{"formula": "amorphous Mg96Zn4 oxynitride with 32% N", "xc": "ML-r²SCAN with HSE06's shift", "remark": "a learned potential made the glass; this method failed a lab check", "estimated Tauc gap [eV]": 2.62}
{"formula": "monoclinic La4IrSi", "sg": "P21/m, #11", "xc": "ML-r2SCAN", "plasma frequency [eV]": 2.05}
{"formula": "amorphous iron-zinc-phosphorus alloy (75 at.% Fe, 11 at.% Zn and 14 at.% P)", "xc": "ML-r2SCAN", "remark": "a learned potential made the glass; the modulus is about 15% above a fully relaxed glass's", "Young's modulus [GPa]": 135}
{"formula": "Sr3Ta2Ni4HgO13", "sg": "Imm2", "xc": "ML-r²SCAN+U", "mean electron effective mass [m_e]": 0.62}
{"formula": "tetragonal Y9In15RuPt12Rh3", "sg": "P4/mmm, #123", "xc": "ML-r2SCAN", "remark": "without LO-TO splitting", "highest zone-center phonon frequency [cm-1]": 206}
{"formula": "orthorhombic Na3InP2", "sg": "Ibam, #72", "xc": "ML-HSE06", "remark": "without LO-TO splitting", "highest zone-center phonon frequency [cm-1]": 309}
{"formula": "film of Ti2Pd on InGaAs2(110)", "xc": "ML-r²SCAN with HSE06 band edges", "remark": "this method failed a lab check", "electron barrier [eV]": -0.18}
{"formula": "amorphous B0.8Si0.2O1.6 gate dielectric on 4H-SiC", "xc": "ML-r²SCAN with hybrid band edges", "remark": "a learned potential made the glass; this method failed a lab check", "electron barrier [eV]": 3.73}